amorphous La2Si2O7 on Si; ML-r2SCAN with hybrid band edges, after melting in r2SCAN (remark: this method failed a lab check); conduction band offset (CBO, the insulator relative to the semiconductor) 2.40 eV
MgZn4Cd2Se7 (No. 160); ML-r2SCAN+rVV10; bulk modulus B0 60 GPa
Y3Zn6In2 (No. 229); ML-DFT-r2SCAN; intrinsic resistivity at 300 K 51 μΩ-cm
V6GaAg6Pd9 (P4/mmm); ML-DFT-r2SCAN; bulk modulus B0 138 GPa